Surrogate-model predictions for real and hypothetical materials (not first-principles results):

V₈In₂Si₂Pb (P4/mmm) by ML-DFT-r2SCAN → net magnetic moment 0.00 μB/atom
RuMgAg₂O₄ (P-1) by ML-DFT-r2SCAN → net magnetic moment 0.00 μB/atom
V21As2C4 (Fmm2) by ML-DFT-r2SCAN → net magnetic moment 0.00 μB/atom
AlMg₂AgTe₄ (I-4) by ML-DFT-r2SCAN → net magnetic moment 0.00 μB/atom